Estimates for ideal, clean interfaces

Task: estimate the ML-r2SCAN+rVV10 result for Hf5Ge3 (0001) (P6_3/mcm) on a LaH2 (111) (Fm-3m) substrate.
Answer: work of separation per unit area 1.81 J/m²

Task: estimate the ML-r2SCAN+rVV10 result for Fm-3m YSb(100) on P42/mnm RuO2(110).
Answer: work of separation per unit area 2.34 J/m²

Q: What does ML-r2SCAN+rVV10 give for Fm-3m Cu(100) on R-3m RbNdSe2(10-11) (remark: this method failed a lab check: work of separation)?
A: The work of separation per unit area is 0.8 J/m².

Q: What does ML-r2SCAN+rVV10 give for P42/mnm V8N(110) on P63/mmc Co(10-11)?
A: The work of separation per unit area is 4.61 J/m².

Task: estimate the ML-r2SCAN+rVV10 result for Cd(0001) on ThO2(110) (fluorite structure) (remark: this method failed a lab check: a work of adhesion's change between two substrates).
Answer: interface separation energy 0.68 J/m²

Task: estimate the ML-r2SCAN+rVV10 result for NbGe2 (0001) (P6_222) on a NbB2 (10-11) (P6/mmm) substrate.
Answer: work of separation per unit area 2.96 J/m²

Q: What does ML-r2SCAN+rVV10 give for Ni5Ge3 (110) (C2) on a BaPdS2 (110) (Cmcm) substrate (remark: this method failed a lab check: work of separation)?
A: The work of separation per unit area is 1.36 J/m².

Q: What does ML-r2SCAN+rVV10 give for Pm-3m RuAl(100) on Im-3m Fe(100)?
A: The work of separation per unit area is 6.26 J/m².